# Values estimated by a neural network (not calculations)

Y5Sc2CN4 in Pmmm by ML-r2SCAN -> electrical resistivity at 300 K 31 μΩ cm
Rh6Zn5B in Immm, no. 71 by ML-r2SCAN -> bulk elastic modulus 203 GPa
germanium-arsenic-tellurium-selenium glass (50 at.% Ge, 28 at.% As, 6 at.% Te and 16 at.% Se) by ML-r2SCAN+rVV10 (remark: a learned potential made the glass) -> ΔEf 0.1 eV per atom
La3AgAl3Si2 in P-62m, no. 189 by ML-r2SCAN -> estimated band gap 0.0 eV
Hf5Sn3 contact to AlAs(110) by ML-r2SCAN -> interface energy per unit area 0.5 J/m²
Bi2MgSiO6 in P2_1/c, no. 14, (111) facet by ML-r2SCAN -> ionization potential 5.7 eV
Zn(0001) (P6_3/mmc)/GaN(110) (F-43m) interface by ML-r2SCAN+rVV10 with HSE06 band edges (remark: this method failed a lab check) -> n-type Schottky barrier 0.9 eV
LiNbAl2 in Fm-3m, no. 225 by ML-r2SCAN -> electrical resistivity at 300 K 15 μΩ cm
LaThMg4Cr2Ge4 in Amm2, no. 38 by ML-r2SCAN -> shear modulus 49 GPa
MnPt3O6 in Cmmm by ML-r2SCAN+U (remark: without LO-TO splitting) -> maximum zone-center phonon frequency (no LO-TO splitting) 726 cm-1
Ca2FeYO5 in Ima2, no. 46 by ML-HSE06 -> estimated band gap 3.7 eV
2L-Ba(OH)2 by ML-r2SCAN+rVV10 (remark: this method failed a lab check) -> ideal work of separation 0.47 J/m²